ML-r2SCAN+rVV10 gives tetragonal MnGeBi2 [P-4m2] a shear modulus of 10.9 GPa.
ML-r2SCAN+rVV10 gives triclinic K2CoPdO4 [P-1] a shear modulus of 23.9 GPa.